{"formula": "Sr3O(OH)2I2", "sg": "C2/m, no. 12", "xc": "ML-r2SCAN meta-GGA", "bulk modulus [GPa]": 26}
{"formula": "Ba2Ca4Ni3As3", "sg": "R3m", "xc": "ML-r2SCAN meta-GGA", "bulk modulus [GPa]": 34}
{"formula": "MoNi3Be2", "sg": "P4/mmm, no. 123", "xc": "ML-r2SCAN meta-GGA", "bulk modulus [GPa]": 220}
{"formula": "mercury indium sulfide", "sg": "Fd-3m, no. 227", "xc": "ML-r2SCAN meta-GGA", "bulk modulus [GPa]": 73}
{"formula": "La8IrAu2C", "sg": "P-1, no. 2", "xc": "ML-r2SCAN meta-GGA", "bulk modulus [GPa]": 40}
{"formula": "ScZrFeMg3", "sg": "P-3m1, no. 164", "xc": "ML-r2SCAN meta-GGA", "bulk modulus [GPa]": 58}
{"formula": "CdGaAsS", "sg": "Pmn2_1, no. 31", "xc": "ML-r2SCAN meta-GGA", "bulk modulus [GPa]": 65}
{"formula": "YNbGe4", "sg": "P6/mmm, no. 191", "xc": "ML-r2SCAN meta-GGA", "bulk modulus [GPa]": 105}
{"formula": "Ga2SiN3", "sg": "P2_1/c, no. 14", "xc": "ML-r2SCAN meta-GGA", "bulk modulus [GPa]": 146}
{"formula": "V2ZnSi3", "sg": "P4/mmm, no. 123", "xc": "ML-r2SCAN meta-GGA", "bulk modulus [GPa]": 157}
{"formula": "Ti3Sn2GeO12", "sg": "P2_1/c, no. 14", "xc": "ML-r2SCAN+U", "bulk modulus [GPa]": 220}
{"formula": "Co3Te12Ir8Pd", "sg": "P4mm, no. 99", "xc": "ML-r2SCAN meta-GGA", "bulk modulus [GPa]": 93}